Estimates, from a fitted model

Columns: ML-estimated formation enthalpy [eV per atom]; ML-estimated shear modulus [gigapascals]
VH<sub>3</sub> (R-3c) -0.06, 68
GdZr -0.10, 29
FeClS -0.81, 19
BaSiTaCl<sub>11</sub> -1.76, 6.6
PbS<sub>2</sub> -0.36, 25
BaNaPrGe<sub>3</sub>O<sub>9</sub> -2.55, 37
Bi0.26Cl9Cs3Sb1.74 -1.59, 7.4
Br3I -0.16, 5.3
Sc<sub>5</sub>O<sub>3</sub> -2.51, 75
Ca<sub>14</sub>P<sub>19</sub> -1.08, 37
Ba<sub>3</sub>CrBr<sub>2</sub>O<sub>5</sub> -2.62, 20
CsTeF5 -2.48, 7.9
CoNi<sub>2</sub> -0.03, 80
Pr25HoO39 -3.74, 49
AgSmSe<sub>2</sub> -1.38, 24
Ta3Si -0.35, 100